* L-Mg2NF(001)/tetragonal SnO2(110) heterostructure: ML-r2SCAN+rVV10 with HSE06 band edges valence offset (film less substrate) 2.05 eV
* amorphous Mg62Al23Si15 oxide: an ML model of a learned potential density 2.84 g/cm³
* a-B₂O₃-P₂O₅-Ga₂O₃ (39 mol% P₂O₅ and 13 mol% Ga₂O₃, balance B₂O₃): ML-r2SCAN+rVV10 (remark: a learned potential made the glass) density 2.47 g/cm³
* K2ZrO2(O2) (Pa-3): ML-DFT (r2SCAN) (remark: without LO-TO splitting) highest zone-center phonon frequency 901 cm-1
* a-GaScOx (Ga:Sc = 77:23): ML-r2SCAN+rVV10 (remark: a learned potential made the glass) density 4.89 g/cm³
* amorphous Fe85Ni10Bi5: ML-DFT (r2SCAN) (remark: a learned potential made the glass; the modulus is about 15% above a fully relaxed glass's) Young's modulus 127 GPa
* cubic GaSb(110) covered by monoclinic CuAl(001): ML-r2SCAN+rVV10 with HSE06 band edges (remark: this method failed a lab check) electron barrier 0.50 eV
* β-(AlxGa1−x)2O3 (x = 0.625)–β-(AlxGa1−x)2O3 (x = 0.75) heterointerface, coherently strained to (010)-oriented β-Ga2O3: an ML model of a dielectric-dependent hybrid with spin–orbit coupling (remark: this method failed a lab check) hole barrier from the first layer into the second 0.07 eV
* CaCu5-type YCo5(10-10) grown on orthorhombic TlI(010): ML-r2SCAN+rVV10 (remark: this method failed a lab check) work of separation 1.13 J/m²
* cubic TaIr3(100) grown on cubic BaSnO3(100): ML-r2SCAN+rVV10 (remark: this method failed a lab check) work of separation 3.44 J/m²
* Au(001) on top of MgWO4(−111): ML-r2SCAN+rVV10 with HSE06 band edges electron barrier 1.07 eV
* orthorhombic YF3(010) grown on cubic BaO(100): ML-r2SCAN+rVV10 (remark: this method failed a lab check) work of separation 0.43 J/m²
* MnTaWO6 (P42nm): ML-r2SCAN+U and HSE06 static dielectric constant 37.8
* Fe5TiO7 (R-3m): ML-r2SCAN+U bulk modulus 174 GPa
* CuTeF6(12-32) (R-3), from the bulk band edges: ML-DFT (r2SCAN) ionization energy 7.00 eV
* lutetium sulfide(10-17) (R-3m): ML-r2SCAN+D4 ionization energy 6.26 eV
* Mg5Tl2 (Ibam), neutral Mg vacancy, Mg-rich: ML-DFT (r2SCAN) formation energy 0.43 eV
* PtSbAs (P213): ML-r2SCAN+rVV10 predicted band gap 0.19 eV
* B10H8N14Zn (P-1): ML-hybrid DFT (HSE06) predicted band gap 5.32 eV
* Pt2BiSbSe2 (P21): ML-hybrid DFT (HSE06) predicted band gap 0.16 eV
* GaN(0001) contacted by ScAg4: ML-r2SCAN with HSE06 band edges (remark: this method failed a lab check) electron barrier 0.94 eV
* Ni4PdPt (Pma2): ML-DFT (r2SCAN) plasma frequency 5.34 eV
* Na3Ag3BrClF4 (Cmc21): ML-hybrid DFT (HSE06) predicted band gap 2.78 eV
* ZnHfTeO6 (P-31c): ML-DFT (r2SCAN) static dielectric constant 17.9
* trigonal SnS2(0001) covered by WC-type ZrTe(10-11), lattice match 2: ML-r2SCAN+rVV10 with HSE06 band edges (remark: this method failed a lab check) electron barrier 0.48 eV
* MgCu3Ni3Sn8Pd7 (Fddd): ML-DFT (r2SCAN) shear modulus 36.6 GPa
* W(110) on top of diamond-type C(001): ML-r2SCAN+rVV10 with HSE06 band edges electron barrier 4.23 eV
* PbCa40Zn7N32 (Imm2): ML-r2SCANh predicted band gap 1.29 eV
* amorphous Ge27Sb23As15Te35: ML-r2SCAN+rVV10 (remark: a learned potential made the glass) formation energy 0.08 eV/atom
* ML WSi2N4 supported on 1T-TaSe2: ML-r2SCAN+rVV10 unrelaxed work of separation 0.31 J/m²
* chalcopyrite BeGeAs2, vacancy on the As sublattice: ML-r2SCAN with HSE06 band edges (remark: further charges may be stable) transition level above valence band (0/-1) 0.63 eV
* tetragonal InGaP2(001) [zincblende (100)]/cubic La2Hf2O7(110) heterostructure: ML-r2SCAN+rVV10 with HSE06 band edges valence offset (film less substrate) 3.09 eV